Estimated by a model fitted to DFT

estimated r2SCAN+rVV10 gives NbSe3(001) (P21/m) with a LaPb3(100) (Pm-3m) overlayer a work of separation of 1.45 J m⁻².

estimated r2SCAN+rVV10 gives Fm-3m YB12(100) on P63/mmc Sr(0001) a work of separation of 2.26 J m⁻².

estimated r2SCAN+rVV10 predicts that P6/mmm LaCu2(0001) on C2/m TaTe2(20-1) has a work of separation of 1.57 J m⁻².

estimated r2SCAN+rVV10 gives ZrRu(100) (Pm-3m) with a V3Sn(100) (Pm-3n) overlayer a work of separation of 4.59 J m⁻².